crystalline Mo3Pd on an a-HfO2 substrate, with 7 O/nm² at the interface / ML-DFT-r2SCAN (remark: a learned potential made the glass; this method failed a lab check) / EWF: 4.77 eV
CoIn on an a-SiO2 substrate / ML-DFT-r2SCAN (remark: a learned potential made the glass; this method failed a lab check) / EWF: 4.09 eV
AgCa on an a-ZrO2 substrate / ML-DFT-r2SCAN (remark: a learned potential made the glass; this method failed a lab check) / EWF: 3.55 eV
Cd3Pt on amorphous HfO2 / ML-DFT-r2SCAN (remark: a learned potential made the glass; this method failed a lab check) / EWF: 3.93 eV
BaCu on amorphous HfO2 / ML-DFT-r2SCAN (remark: a learned potential made the glass; this method failed a lab check) / EWF: 3.29 eV
Ta3Ni on amorphous HfSiO4 / ML-DFT-r2SCAN (remark: a learned potential made the glass; this method failed a lab check) / EWF: 4.18 eV
crystalline LaNb on an a-HfO2 substrate / ML-DFT-r2SCAN (remark: a learned potential made the glass; this method failed a lab check) / EWF: 3.35 eV
Mn3Co on an a-HfO2 substrate, with 4.5 O/nm² at the interface / ML-DFT-r2SCAN (remark: a learned potential made the glass; this method failed a lab check) / EWF: 4.54 eV
crystalline MoWC2 on an a-ZrO2 substrate / ML-DFT-r2SCAN (remark: a learned potential made the glass; this method failed a lab check) / EWF: 4.21 eV
crystalline V3TiN4 on an a-Al2O3 substrate, with 4.5 O/nm² at the interface / ML-DFT-r2SCAN (remark: a learned potential made the glass; this method failed a lab check) / EWF: 5.59 eV
crystalline Zr3Tl on an a-Al2O3 substrate / ML-DFT-r2SCAN (remark: a learned potential made the glass; this method failed a lab check) / EWF: 3.70 eV
AlRh on an a-Al2O3 substrate / ML-DFT-r2SCAN (remark: a learned potential made the glass; this method failed a lab check) / EWF: 4.24 eV
TaCr on an a-Al2O3 substrate / ML-DFT-r2SCAN (remark: a learned potential made the glass; this method failed a lab check) / EWF: 3.89 eV
largely disordered InTc on an a-ZrO2 substrate / ML-DFT-r2SCAN (remark: a learned potential made the glass; this method failed a lab check) / EWF: 4.05 eV
crystalline Os3Hf on an a-Al2O3 substrate, with 4.5 O/nm² at the interface / ML-DFT-r2SCAN (remark: a learned potential made the glass; this method failed a lab check) / EWF: 4.57 eV
Re3Pt on an a-Al2O3 substrate / ML-DFT-r2SCAN (remark: a learned potential made the glass; this method failed a lab check) / EWF: 4.61 eV